Approximate values from a learned model for possibly hypothetical materials (not first-principles results):

ML-r2SCAN+rVV10 predicts that K3GdBr3Cl3 in R3, No. 146 has a shear modulus of 6.6 GPa. ML-HSE06 predicts that CsHgZnF6 (cesium mercury zinc fluoride) in Imma, No. 74 has a predicted band gap of 0.48 eV. an ML model of a dielectric-dependent hybrid with spin–orbit coupling gives the KTaO3/Ba0.5Sr0.5Sn0.75Ge0.25O3 heterojunction grown on SrHfO3(001) (remark: this method failed a lab check) an electron barrier from the first layer into the second of -0.84 eV. ML-r2SCAN predicts that B2Pd5W4C3 in P4/mnc has a formation energy of -0.07 eV per atom. ML-r2SCAN+rVV10 gives K3Mg2Cl7 (potassium magnesium chloride) in I4/mmm, No. 139 (at 300 K) an isotopically pure lattice thermal conductivity of 1.06 W/(m K). ML-r2SCAN gives a (0001) slab of Fe3GaN (iron gallium nitride) in R-3m, No. 166 a work function of 5.12 eV. ML-r2SCAN+rVV10 gives the Ti (0001)/TiO2-terminated cubic perovskite-structured SrTiO3 (001) interface (remark: this method failed a lab check) a work of separation of 3.22 J/m². ML-r2SCAN+rVV10 gives a (110) slab of NaCdSb (sodium cadmium antimonide) in Pnma, No. 62 a surface energy of 0.51 J/m². ML-HSEsol predicts that CsPSe2 in C2/c, No. 15 has a predicted band gap of 2.53 eV. ML-HSE06 predicts that CsNa2Cu2F7 (cesium sodium copper fluoride) in P4mm, No. 99 has a predicted band gap of 3.94 eV. ML-r2SCAN+rVV10 gives a-Sb53Ta24S23 (remark: a learned potential made the glass) a Young's modulus of 44.9 GPa. ML-r2SCAN gives Ca3SnF2 (calcium tin fluoride) in Cmcm, No. 63 (remark: without LO-TO splitting) a highest zone-center phonon frequency of 374 cm⁻¹. an ML model of an optimally tuned hybrid with spin-orbit coupling gives LiLu2AgS2O2 in P21 a predicted band gap of 3.71 eV. ML-HSE06 with spin–orbit coupling predicts that AlAs0.875P0.125/Zn0.6875Mg0.3125Se on GaAs0.75Sb0.25(001) (remark: this method failed a lab check) has an electron barrier from the first layer into the second of -0.04 eV. ML-r2SCAN+rVV10 gives monolayer ZrS2 on NbC(100) a unrelaxed work of separation of 1.06 J/m². ML-r2SCAN gives a neutral aluminum monovacancy (V(Al)) in Zr5TaNi6Al4Sb2 in C2, No. 5 (Al-rich) a formation energy of 3.72 eV.